Rough figures, taken from calculations and perturbed at random

compound; space group; case; method; remark; result
orthorhombic HfO2; #29; Mg atom occupying a Hf lattice site neighboring a Si atom occupying a Hf lattice site; approximate HSE06 hybrid DFT; -; E_bind for Mg_{Hf}^2- + Si_{Hf}^- -> (Mg_{Hf}-Si_{Hf})^3- (positive means attraction) 0.05 eV
tetragonal HfSiO4; #141; antisite Si on the Hf sublattice neighboring a vacant Hf site; approximate HSE06 hybrid DFT; -; E_bind for neutral pair from neutral constituents (positive means attraction) 1.98 eV
beta-Ga2O3; -; Fe atom occupying a Ga lattice site neighboring a Si atom occupying a Ga lattice site; approximate HSE06 hybrid DFT; -; E_bind for Fe_{Ga}^+ + Si_{Ga}^+ -> (Fe_{Ga}-Si_{Ga})^2+ (positive means attraction) 0.06 eV
wurtzite AlN; #186; Y atom occupying an Al lattice site neighboring a Zn atom occupying an Al lattice site; approximate HSE06 hybrid DFT; -; (+/0) defect level below the bottom of the conduction band 5.53 eV
sapphire (Al2O3); -; C atom occupying an O lattice site neighboring an Y atom occupying an Al lattice site; approximate HSE06 hybrid DFT; C_O–Y_Al(-2) has rearranged away from the named sites; E_bind for n-type limit, EF = Ec (positive means attraction) 0.65 eV
HfZrO4; Pc; Ga on Hf's site next to N on O's site, an ordered alloy; approximate HSE06 hybrid DFT; "Ga_Hf–N_O(+6) may not be converged; the host may rearrange around Ga_Hf(+1); the host may rearrange around N_O(+5); N_O(+5) may not be converged"; E_bind for Ga_{Hf}^+ + N_{O}^5+ -> (Ga_{Hf}-N_{O})^6+ (positive means attraction) 2.02 eV
cubic MgO; #225; interstitial K diffusion, rock-salt, charge state +1; approximate HSE06 hybrid DFT; The lowest form's or the saddle's largest moves, in the smaller cell and then in HSE06, add up to over 0.8 Å, so HSE06's value is less sure; energy barrier for three-dimensional migration 1.35 eV
4H-SiC; -; antisite C on the Si sublattice neighboring a vanadium atom occupying a Si lattice site; approximate HSE06 hybrid DFT; -; (+/0) defect level above the top of the valence band 1.22 eV
cubic C; #227; interstitial Ar diffusion, diamond-cubic, charge state 0; approximate r2SCAN meta-GGA; At the highest saddle the closed shell isn't the lowest electronic state; energy barrier for three-dimensional migration 2.3 eV
alpha-quartz SiO2; #154; Al atom occupying a Si lattice site neighboring a C atom occupying an O lattice site; approximate HSE06 hybrid DFT; "Al_Si–C_O(-3) has rearranged away from the named sites; Al_Si–C_O(-3) may not be converged"; E_bind for Al_{Si}^- + C_{O}^2- -> (Al_{Si}-C_{O})^3- (positive means attraction) -1.5 eV
β-Si3N4; P63/m; Ge on Si's site next to P on Si's site; approximate HSE06 hybrid DFT; "Ge_Si–P_Si(-3) has rearranged away from the named sites; some electrons of Ge_Si–P_Si(-3) may be the host's own"; E_bind for Ge_{Si}^2- + P_{Si}^- -> (Ge_{Si}-P_{Si})^3- (positive means attraction) -0.12 eV
wurtzite GaN; #186; As atom occupying a N lattice site neighboring a B atom occupying a Ga lattice site; approximate HSE06 hybrid DFT; -; E_bind for As_{N}^+ + B_{Ga}^0 -> (As_{N}-B_{Ga})^+ (positive means attraction) 0.89 eV
zinc-blende GaAs; #216; N atom occupying an As lattice site neighboring H in an interstitial position; approximate HSE06 hybrid DFT; -; E_bind for N_{As}^0 + H_{i}^+ + e⁻ -> (N_{As}-H_{i})^0 (positive means attraction) 1.64 eV
rhombohedral LaAlO3; -; Mg atom occupying an Al lattice site neighboring a Sr atom occupying a La lattice site; approximate HSE06 hybrid DFT; the host may rearrange around Mg_Al–Sr_La(+1); (+/0) defect level above the top of the valence band 0.45 eV
zinc-blende InP; -; Sn atom occupying an In lattice site neighboring a vacant In site; approximate HSE06 hybrid DFT; "Sn_In–v_In(+1) can rearrange into a lower defect; Sn_In–v_In can rearrange into a lower defect; v_In(0) can rearrange into a lower defect; the host may rearrange around v_In(0); v_In can rearrange into a lower defect"; E_bind for Sn_{In}^+ + Va_{In}^0 -> (Sn_{In}-Va_{In})^+ (positive means attraction) -0.11 eV
cubic Y2O3; #206; interstitial N diffusion, bixbyite, charge state -3; approximate r2SCAN meta-GGA; In r2SCAN a form with the displaced host atom further from the guest, or the host further rearranged, lies up to 0.3 eV below the lowest compact form; energy barrier for three-dimensional migration 2.29 eV